| compound | space group | theory | ΔE(VB1–VB2) [eV] |
|---|---|---|---|
| rock-salt caesium iodide | - | ML-r2SCAN+rVV10 | 0.000 |
| Re3Ra5O15Cl | P63cm, hexagonal | ML-DFT (r2SCAN) | 0.000 |
| SnTeS4 | C2/m | ML-r2SCAN+rVV10 | 0.858 |
| CaNaHBr2 | P4/nmm, tetragonal | ML-DFT (r2SCAN) | 0.056 |
| RbKCs2I4 | P2/m | ML-r2SCAN+rVV10 | 0.001 |
| C14H12ClIO2 | P-1, triclinic | ML-r2SCAN+rVV10 | 0.037 |
| HgZnSe2 | P3 | ML-DFT (r2SCAN) | 0.004 |
| Zn3Cd3Te2O12 | Pm | ML-r2SCAN+rVV10 | 0.011 |
| NSbH2Cl3 | P21/c, monoclinic | ML-r2SCAN+rVV10 | 0.010 |
| AgP4N7 | Pmn21, orthorhombic | ML-DFT (r2SCAN) | 0.002 |
| SnSr4S3F6 | P-1, triclinic | ML-r2SCAN+rVV10 | 0.050 |
| RbBaNbSe4 (rubidium barium niobium selenide) | P21/m, monoclinic | ML-r2SCAN+rVV10 | 0.019 |
| In2Sr3S7 (indium strontium sulfide) | P21/m, monoclinic | ML-DFT (r2SCAN) | 0.001 |
| InPb2Br5 (indium lead bromide) | I4/mcm, tetragonal | ML-r2SCAN+rVV10 | 0.018 |
| GaSO4F | C2/c, monoclinic | ML-DFT (r2SCAN) | 0.106 |
| FrNO4 | P3c1, trigonal | ML-DFT (r2SCAN) | 0.004 |